{"formula": "Ta2O5(111) surface", "sg": "#12", "xc": "ML-r2SCAN meta-GGA", "surface energy [J/m²]": 0.80}
{"formula": "CsCa2Lu2AsSe2O2", "sg": "C2/m", "case": "(001) surface", "xc": "ML-r2SCAN+rVV10", "surface energy [J/m²]": 0.35}
{"formula": "Sc2Sr2Se5(130) surface", "sg": "#63", "xc": "ML-r2SCAN+rVV10", "surface energy [J/m²]": 0.58}
{"formula": "In4SiS4(22-1) surface", "sg": "#9", "xc": "ML-r2SCAN meta-GGA", "surface energy [J/m²]": 0.18}
{"formula": "Zn16Cu7Zr6(110) surface", "sg": "#225", "xc": "ML-DFT (PBEsol)", "surface energy [J/m²]": 1.75}
{"formula": "ZrSO4", "sg": "I41/acd", "case": "(116) surface", "xc": "ML-r2SCAN meta-GGA", "surface energy [J/m²]": 0.48}
{"formula": "Tl3Mn(021) surface", "sg": "#65", "xc": "ML-r2SCAN meta-GGA", "surface energy [J/m²]": 0.42}
{"formula": "Ga2AuSc(001) surface", "sg": "#123", "xc": "ML-r2SCAN meta-GGA", "surface energy [J/m²]": 1.21}
{"formula": "Na2Ga2Te3", "sg": "C2/m", "case": "(131) surface", "xc": "ML-r2SCAN+rVV10", "surface energy [J/m²]": 0.38}
{"formula": "BeSiN2(110) surface", "sg": "#21", "xc": "ML-r2SCAN meta-GGA", "surface energy [J/m²]": 2.79}
{"formula": "BrSb4(010) surface", "sg": "#14", "xc": "ML-r2SCAN meta-GGA", "surface energy [J/m²]": 0.15}
{"formula": "ScW2GaB4", "sg": "P63/mmc", "case": "(10-13) surface", "xc": "ML-r2SCAN meta-GGA", "surface energy [J/m²]": 2.33}
{"formula": "Mo2K2O7(100) surface", "sg": "#2", "xc": "ML-r2SCAN meta-GGA", "surface energy [J/m²]": 0.23}
{"formula": "Bi4Sr3S9(10-2) surface", "sg": "#9", "xc": "ML-r2SCAN meta-GGA", "surface energy [J/m²]": 0.44}
{"formula": "ZrGe8Sn3Se24(101) surface", "sg": "#4", "xc": "ML-r2SCAN+rVV10", "surface energy [J/m²]": 0.40}
{"formula": "Co2MgCu2S5(10-1) surface", "sg": "#5", "xc": "ML-r2SCAN meta-GGA", "surface energy [J/m²]": 0.62}